Note: every value here is a machine-learned estimate of the named method's result; none was calculated or measured. Some random noise has been added.

Applied to the V_Zn defect as a nearest neighbour of Sb occupying one O site in ZnO (P63mc), ML-predicted HSE06 gives the neutral complex binding energy as 3.8 eV.
We report the ML-predicted HSE06 neutral-pair binding energy (positive when the pair is more stable than its separate neutral parts) for Te substituting for O immediately neighbouring Mn at a site normally held by Hf in HfZrO4 (Pc) as 3.3 eV.
With exchange and correlation described by ML-predicted HSE06, the pair dissociation energy (energy needed to split the neutral pair into isolated neutral defects) for the In_Al substitutional defect immediately neighbouring a single Ti interstitial in AlAs (F-43m) is 0.5 eV.
For a complex of a single S atom replacing P and a single Cr interstitial at nearest-neighbour separation in InP, the defect binding energy (pair and separate parts all uncharged, positive means bound) at the ML-predicted HSE06 level of theory is 0.27 eV.
We report the ML-predicted HSE06 pairing energy (isolated neutral defects minus neutral pair, positive if bound) for α-Al2O3 containing Si occupying one O site and interstitial Zr as nearest neighbours as 5.8 eV.
For Al on the Si sublattice directly beside the Ru-on-Si substitution in Si2N2O, ML-predicted HSE06 gives the defect-pair binding energy (all species neutral, positive for attraction) as 1.8 eV.
Based on ML-predicted HSE06, the pair binding strength (energy by which the neutral pair lies below its separate neutral constituents) for the nearest-neighbour pair of substitutional S on the O site and a single Si atom replacing Ti in anatase TiO2 is estimated at about 0.6 eV.
Within the ML-predicted HSE06 approximation, the neutral-pair binding energy (positive when the pair is more stable than its separate neutral parts) for a complex of Ag at an interstitial site and the vanadium interstitial at nearest-neighbour separation in MgO takes the value about 2.3 eV.
Going by ML-predicted HSE06, the pair binding energy (neutral charge states, negative if unbound) for substitutional W on the Al site next to the Ag_i defect in α-Al2O3 should be 0.5 eV.
For interstitial C and a single As atom replacing C side by side in C, we find the ML-predicted HSE06 binding energy (neutral pair relative to its separate neutral parts, positive if bound) to be about 2.86 eV.
Result for In at a site normally held by Y adjacent to substitutional Sr on the Y site in bixbyite Y2O3, ML-predicted HSE06 level, complex binding energy (sum of the two neutral formation energies minus that of the neutral pair): 0.4 eV.
The neutral binding energy (referenced to the two isolated neutral defects, positive if pairing is favoured) obtained with ML-predicted HSE06 for Pd at a site normally held by Zr and one Ba atom in place of a host Zr atom in adjacent positions in the Hf0.5Zr0.5O2 in hafnia's polar orthorhombic form, with Hf and Zr in alternate (001) planes lattice is 0.9 eV.
If ML-predicted HSE06 is used for a pair of adjacent defects in bulk 2H-WS2 comprising a single W vacancy and a single Bi atom replacing S, the resulting association energy (energy released on pairing, with all species neutral) is about 2.1 eV.
Here the neutral-pair binding energy (positive when the pair is more stable than its separate neutral parts) for the 1NN complex of N occupying one C site with interstitial Mo in SiC (P63mc) is given by ML-predicted HSE06 as 1.5 eV.
[ML-predicted HSE06] The neutral-pair binding energy for the Mn_In substitutional defect and substitutional As on the P site side by side in zinc-blende InP is about 0.4 eV.
Using ML-predicted HSE06, we find that the neutral-pair binding energy (positive when the pair is more stable than its separate neutral parts) for Bi on the Hf sublattice next to a single Si atom replacing Hf in monoclinic HfO2 is about 0.7 eV.
Turning to a single Se atom replacing As and interstitial H on neighbouring sites in zinc-blende AlAs, the ML-predicted HSE06 neutral-pair binding energy (positive when the pair is more stable than its separate neutral parts) amounts to 0.61 eV.
